These calculated values have been blurred a little, so none is exact.

Approximate r2SCAN+rVV10 | monolayer antimonene on TaS2 | unrelaxed work of separation | 0.2 J/m²
Checked the approximate HSE06 conduction band offset (Si less Si0.75Ge0.25) for the interface of Si on Si0.75Ge0.25(001) (remark: the alloy is an ordered stand-in) and got about -0.1 eV.
Turning to a complex of a carbon atom occupying a nitrogen lattice site and a nitrogen vacancy in w-aluminium nitride, the approximate PBE0 transition level above valence band (+1/0) amounts to about 1.22 eV.
Question: For the Σ13(134) GB of Mo (one V_Mo each at the loosely and tightly packed sites), what is the segregation energy per defect in approximate LDA (VASP, on a learned potential's structure, mesh ang: 32)? Answer: about -2.58 eV.
According to approximate r2SCAN, the migration barrier (within the (0 0 1) plane) for $\mathrm{B_{i}}$ diffusion in wurtzite gallium mononitride (q = +3) equals 1.3 eV.
Estimated electron barrier for InP(001) with a VB overlayer (remark: this method failed its lab check) (approximate r2SCAN with HSE06 band edges): about 0.3 eV.
Question: For a Σ13(510) grain boundary in Mo with O in hole 1, what is the segregation energy per defect in approximate r2SCAN (VASP, on a learned potential's structure, cutoff ev: 450, mesh ang: 32, semicore: True)? Answer: -2.06 eV.
Checked the approximate r2SCAN+rVV10 with HSE06 band edges electron barrier for Ir(001) on LaScO3(001) (orthorhombic perovskite structure) and got about 2.73 eV.
Property: energy relative to the main interface site (as an interstitial, in the interior of Si0.5Ge0.5); system: the Si$_{0.5}$Ge$_{0.5}$/Si(111) interface containing H interstitials (incorporated dose: 1.95x10^14 at/cm2) (remark: the alloy is an ordered stand-in); approximate r2SCAN value: about 0.0 eV.
Note on Ir in Pt at 450 K: segregation energy at the deepest site with approximate r2SCAN is -0.22 eV.
The table lists the approximate r2SCAN segregation energy (from the interior of In0.5Al0.5As) for a substitutional Ge impurity (Al or In site) at the In$_{0.5}$Al$_{0.5}$As/InP(001) interface (incorporated dose: 0.72x10^14 at/cm2) as -0.05 eV.
The approximate HSE06 metastable transition level below conduction band (0/-1) for a complex of a sodium atom occupying a strontium lattice site and a scandium atom occupying a titanium lattice site in tetragonal strontium titanium trioxide (I4/mcm, #140) (remark: sensitive to the host's soft mode; the perfect host can distort, which the reference lacks; the host may rearrange around Na_Sr–Sc_Ti(0)) is 1.94 eV.
For a system consisting of migration of the $\mathrm{Pd_{Ti}}$–$\mathrm{V_{Ti}}$ pair in hcp titanium, the approximate r2SCAN activation energy of diffusion is 3.06 eV.
